formula  symmetry  case  functional  result
TlCuO  I4/mmm, no. 139  at 300 K  ML-DFT-r2SCAN  monoisotopic lattice thermal conductivity 1.16 W/m·K
Al2V2S5  R-3m  -  ML-r2SCAN+rVV10  isotropic average of the lattice thermal conductivity tensor at 300 K without isotopic disorder (phonon Boltzmann equation, r2SCAN meta-GGA) 19.9 W/m·K
ordered Zn0.75Cd0.25SnAs2  I-42d, no. 122  -  ML-DFT-r2SCAN  isotropic average of the lattice thermal conductivity tensor at 300 K without isotopic disorder (phonon Boltzmann equation, r2SCAN meta-GGA) 11.6 W/m·K
strontium dialuminate (SrAl4O7)  Pnma, no. 62  at 300 K  ML-DFT-r2SCAN  monoisotopic lattice thermal conductivity 2.24 W/m·K